Estimates, from a fitted model

ML-estimated work function [eV]
Nb2GeS4 is 4.69
TaMnS3 is 4.63
Cu2V is 4.65
CoGe2 is 4.76
Ti0.09Nb0.91N is 3.90
BaP2S6 is 4.80
Al3ZrNd2 is 3.40
Rh3Se is 4.91
CuO2Pd is 5.74
Cs0.92Li0.08O1.87 is 4.16
LiCu2 is 3.28
CuRuO3 is 5.67
CsTbSr0.05Zn0.95S3 is 3.57
SnRbCl3 is 4.63
Sr2GeS4 is 4.43
SnH6NCl3O is 4.89
BiTeF is 5.20
Sr3SeTe2 is 3.91
GeV4Te8 is 4.85
Ga7Co12Nb2 (#174) is 4.67
MgB6 is 4.12
B6Ca0.64La0.36 is 2.66
TlBi0.3Sb0.7Te2 is 4.77
Pd17Te18 is 4.91